Crystal, Space group, System, Theory, Work function φ [eV]
V2Ni9Rh, P63/mmc, (10-12) surface, ML-r2SCAN, 4.7